Learned estimates of DFT results (not first-principles results)

We ran ML-HSE06+SOC on the junction between In0.375Al0.1875Ga0.4375As and Cd0.5625Mg0.4375S0.5Se0.5 grown on GaSb(001) (remark: this method failed a lab check) and found that its conduction band lineup (Cd0.5625Mg0.4375S0.5Se0.5 measured from In0.375Al0.1875Ga0.4375As) is 0.39 eV.
We ran ML-r2SCAN+rVV10 on Mg7Zn21Ga15 (space group P31m) and found that its estimated electronic band gap is 0.00 eV.